Machine-learning estimates for known or invented materials (not simulated directly):

When Mn2RhIn5 (space group Cmcm) is calculated with ML-r2SCAN, the small-sphere absorption in water over the 700–1350 nm range is 3.96 μm²/μm³.
We ran ML-r2SCAN+rVV10 on Pd(111) on Ti-ended Ti2SnC(0001) (211 MAX structure) and found that its interfacial distance is 2.19 Å.